All values below are estimates from a machine-learned model of what the named method would give, not calculations or measurements. Some random noise has been added.

The trap binding energy (last interstitial only, all species neutral, positive if trapped) obtained with ML-predicted HSE06 hybrid DFT for the vacancy-centred S2V cluster in diamond-cubic germanium (No. 227) after capturing interstitial Ni is 2.59 eV.
For a system consisting of diamond cubic Si (Fd-3m) containing interstitial Pd attached to a vacancy whose nearest neighbours include one Se, the ML-predicted HSE06 hybrid DFT trapping energy (energy released when the neutral cluster binds one more neutral interstitial) is 3.4 eV.
Note that the ML-predicted HSE06 hybrid DFT binding energy of the complex (neutral defects, energy cost of separating the pair) for the Mg_Ti–Ni_Ti complex in rutile titania (P42/mnm) is 0.3 eV.
The predicted work of separation for an interface holding F impurities at 1.4e15 cm⁻² between Ni(001) and LiTaO3(11-20) (remark: not checked against measurements), using ML-predicted r2SCAN meta-GGA, is about 0.7 J/m².
We consider a substitutional Ge atom at an interface site in the Cu (fcc)/Si(110) stack (remark: an idealized interface), for which the ML-predicted r2SCAN meta-GGA segregation energy (negative when the best interface site is more stable than a site inside the semiconductor) is about 0.08 eV.
For an interstitial Pt atom attached to a vacancy with three B on neighbouring lattice sites in Ge (remark: all defects neutral), the interstitial trapping energy at the ML-predicted HSE06 hybrid DFT level of theory is 4.2 eV.
Within ML-predicted HSE06 hybrid DFT, the pairing energy (neutral defects, positive means attraction) for the complex formed by an antimony substitutional on aluminum and a zinc interstitial defect in alpha-alumina (R-3c) comes to about 0.9 eV.
With exchange and correlation described by ML-predicted r2SCAN meta-GGA, the interfacial dopant segregation energy for a single Zr interstitial at the interface between Pd (fcc) and Si(110) (remark: an idealized interface) is about -3.10 eV.
With the ML-predicted r2SCAN meta-GGA functional, the minimum segregation energy (interface minus semiconductor interior, at the most favourable site) for the Mo/Si(111) heterointerface hosting a substitutional P atom (remark: an idealized interface) works out to about -1.06 eV.
The ML-predicted HSE06 hybrid DFT number for the neutral-interstitial binding energy of diamond-cubic Ge (Fd-3m) containing one Au atom in an interstitial position attached to a vacancy whose nearest neighbours include three Te is 2.17 eV.
Method: ML-predicted HSE06 hybrid DFT; property: E_bind for neutral defects (positive means attraction); structure: the Zrᵢ–W_Ge complex in Ge; value: about 1.41 eV.
Estimated pair binding energy for neutral defects (energy released on pairing) for a pair made of a Ta interstitial and Sr at a substitutional site in diamond cubic silicon (ML-predicted HSE06 hybrid DFT): 2.7 eV.
ML-predicted HSE06 hybrid DFT puts the interstitial trapping energy for interstitial Ag bound to the vacancy-dopant cluster S2V in Si-I (remark: all defects neutral) at about 3.5 eV.
Applied to a Pd–Ta defect pair (Pd_La–Ta_La) in rhombohedral perovskite LaAlO3, ML-predicted HSE06 hybrid DFT gives the pairing energy (energy released on pairing) for neutral defects as 1.8 eV.
For reference, the ML-predicted HSE06 hybrid DFT binding energy E_b (energy released on pairing) for neutral pair from neutral constituents for a sodium-on-silicon substitution neighboring interstitial chromium in zinc-blende SiGe (chemically ordered alloy) is 2.3 eV.
The ML-predicted r2SCAN meta-GGA data give the relaxed adhesion energy (work per area to split the interface, minimized over which surface keeps the impurity) for Mo(110) bonded to V-terminated V3Si(001) with N at 0.83 monolayer coverage in between (remark: not checked against measurements) as 3.0 J/m².
Note that the ML-predicted r2SCAN meta-GGA interface segregation energy for an extra H atom between lattice sites at the plane of contact between Re and Si(111) (remark: an idealized interface) is about -1.07 eV.
According to ML-predicted r2SCAN meta-GGA, the relaxed adhesion energy (work per area to split the interface, minimized over which surface keeps the impurity) for a film of Rh(001) on ZnGa2O4(001) with 8.7e14 P atoms per square centimetre at the interface (remark: not checked against measurements) equals 0.3 J/m².
